# Values estimated by a neural network for known or invented materials (not calculations)

Calculations on In0.375Ga0.625As0.8125Sb0.1875/In0.125Al0.375Ga0.5As on InP(001) with ML-HSE06 + spin-orbit coupling (remark: this method failed a lab check) yield an electron barrier from the first layer into the second of 0.45 eV.
Calculations on RbW3Cl9 (P-3) (at 300 K) with ML-r²SCAN+U yield an isotopically pure lattice thermal conductivity of 0.46 W/(m K).
Calculations on amorphous La$_{0.18}$As$_{0.03}$Sb$_{0.37}$Se$_{0.42}$ with ML-r2SCAN (remark: a learned potential made the glass) yield a static dielectric constant of 31.6.
Calculations on HfZnMg$_{3}$ (I4mm) with ML-r2SCAN yield a formation energy of 0.00 eV/atom.
Calculations on Y$_{6}$SO$_{8}$ (Fm$\bar{3}$m) with ML-r2SCAN yield a static dielectric constant of 14.1.
Calculations on tetragonal ZnSnP$_{2}$(100) with a cubic IrP$_{3}$(100) overlayer with ML-r²SCAN+rVV10 with HSE06 band edges yield a valence offset (film less substrate) of 1.06 eV.
With ML-r2SCAN, we obtain for Mg2Pd6Si (R-3m) a predicted band gap of 0.00 eV.
With ML-r2SCAN, we obtain for HgMnTeO$_{6}$ (P321) a shear modulus of 47.0 GPa.
Calculations on the (110) surface of Cu6AuO8 (Immm) with ML-r2SCAN yield a work function of 5.66 eV.
With ML-r2SCAN, we obtain for CaSn$_{2}$O$_{3}$ (Pnma) an electronic permittivity by r2SCAN of 5.56.
Calculations on a (0001)-oriented Nb$_{2}$TcN$_{2}$ surface (R$\bar{3}$m) with ML-r²SCAN+rVV10 yield a surface energy of 2.20 J/m2.
With ML-r2SCAN, we obtain for a neutral vacant Ta site in La$_{3}$Mn$_{4}$Ta$_{4}$ (Immm) (Ta-rich) a formation energy of 1.86 eV.
With ML-r²SCAN+U, we obtain for Fe3V2O8 (Cmc21) (remark: without LO-TO splitting) a highest zone-center phonon frequency of 839 cm-1.
Calculations on KSrIrWS$_{6}$ (F$\bar{4}$3m) with ML-r²SCAN+U yield a static dielectric constant of 19.8.
Calculations on Hf3Al (Pm-3m) with ML-r2SCAN yield a phonon-limited resistivity at 300 K of 38.1 μΩ cm.
Calculations on amorphous Zr57Nb16Co19Ta8 with ML-r2SCAN (remark: a learned potential made the glass) yield a density of 7.89 g/cm³.